Surrogate-model predictions

ML-predicted r²SCAN+rVV10 predicts that cubic indium phosphide (110) covered by cubic Laves phase ScNi2 (110) (remark: this method failed a lab check: work of separation) has a work of separation of 2.93 J/m². ML-predicted r²SCAN+rVV10 gives P6/mmm TiB2(10-11) on C2/m CuAl(11-2) a work of separation of 3.16 J/m². ML-predicted r²SCAN+rVV10 predicts that cubic cesium lead bromide (100) covered by hexagonal YCu5 (0001) (remark: this method failed a lab check: work of separation) has a work of separation of 1.19 J/m². ML-predicted r²SCAN+rVV10 gives Im-3m Mo(111) on P63/mmc Ti2AlC(0001) a work of separation of 4.15 J/m². ML-predicted r²SCAN+rVV10 gives Fm-3m ScS(100) on P-1 Nb2Se9(001) (remark: this method failed a lab check: work of separation) a work of separation of 1.08 J/m². ML-predicted r²SCAN+rVV10 predicts that tetragonal pentamolybdenum trisilicide (110) covered by cubic Ir3Ge7 (110) has a work of separation of 3.54 J/m². ML-predicted r²SCAN+rVV10 predicts that indium monoselenide (0001) [P63/mmc] covered by rhombohedral Pt2Te3 (0001) (remark: this method failed a lab check: work of separation) has a work of separation of 0.31 J/m². ML-predicted r²SCAN+rVV10 predicts that orthorhombic ruthenium diboride (110) covered by body-centered cubic molybdenum (110) has a work of separation of 5.03 J/m². ML-predicted r²SCAN+rVV10 gives trigonal calcium magnesium nitride (0001) covered by hexagonal lead iodide (0001) [4H polytype] a work of separation of 0.26 J/m². ML-predicted r²SCAN+rVV10 predicts that cubic potassium hexachloroplatinate (100) covered by cubic magnesium ditelluride (100) has a work of separation of 0.25 J/m². ML-predicted r²SCAN+rVV10 gives scandium (0001)/zinc blende-structured silicon carbide (110) (remark: this method failed its lab check) a work of separation of 4.06 J/m². ML-predicted r²SCAN+rVV10 gives trigonal CaMg2Sb2 (0001) covered by orthorhombic ruthenium diantimonide (010) a work of separation of 0.63 J/m². ML-predicted r²SCAN+rVV10 predicts that cubic indium antimonide (111)A covered by rhombohedral RbHoS2 (10-14) has a work of separation of 0.6 J/m². ML-predicted r²SCAN+rVV10 gives cubic argon (111) covered by cubic hafnium nitride (100) (remark: this method failed a lab check: work of separation) a work of separation of 0.23 J/m². ML-predicted r²SCAN+rVV10 predicts that Zr(0001) on Li2O(111) (antifluorite structure) (remark: this method failed a lab check: a work of adhesion's change between two substrates) has a work of separation of 0.89 J/m². ML-predicted r²SCAN+rVV10 predicts that Cu3Au-type HfIr3 (100) covered by orthorhombic zirconium monosilicide (001) has a work of separation of 5.3 J/m². ML-predicted r²SCAN+rVV10 predicts that yttrium (0001)/polar orthorhombic hafnia-structured zirconia (110) (remark: this method failed a lab check: a work of adhesion's change between two substrates) has a work of separation of 2.36 J/m². ML-predicted r²SCAN+rVV10 predicts that I41/amd Mo2N(001) on Pnma MoGe2(001) has a work of separation of 3.34 J/m². ML-predicted r²SCAN+rVV10 predicts that cubic lead sulfide (100) covered by cubic germanium (100) has a work of separation of 0.9 J/m². ML-predicted r²SCAN+rVV10 predicts that CuAu-type NbIr (110) covered by hexagonal manganese antimonide (10-10) has a work of separation of 2.94 J/m². ML-predicted r²SCAN+rVV10 gives Fd-3m YPt2(111) on Fm-3m NdTe(100) a work of separation of 2.06 J/m². ML-predicted r²SCAN+rVV10 gives orthorhombic potassium peroxide (110) covered by hexagonal magnesium diboride (10-10) (remark: this method failed a lab check: work of separation) a work of separation of 2.05 J/m². ML-predicted r²SCAN+rVV10 predicts that P63/mmc Ti3Al(0001) on P-3m1 Pd3P2S8(0001) (remark: this method failed a lab check: work of separation) has a work of separation of 1.53 J/m². ML-predicted r²SCAN+rVV10 predicts that 1:2 ordered perovskite barium magnesium niobate (01-11) covered by rhombohedral B13C2 (01-15) (remark: this method failed a lab check: work of separation) has a work of separation of 2.77 J/m².